Ag7NbS6 (Pc), N on S's site; ML-hybrid DFT (HSE06) (remark: further charges may be stable); transition level above valence band (+1/0) 0.09 eV
TiBi4Sb2Ir3Pt6 (R-3m); ML-DFT (PBEsol); shear modulus 42.8 GPa
Mg3Zn (Pm-3m), (111) surface; ML-BEEF-vdW, on RPBE's structures; adsorption energy of H by BEEF-vdW -0.01 eV
hexagonal V-Ni-Ga compound VNiGa (P-62m); ML-DFT (r2SCAN); predicted band gap 0.00 eV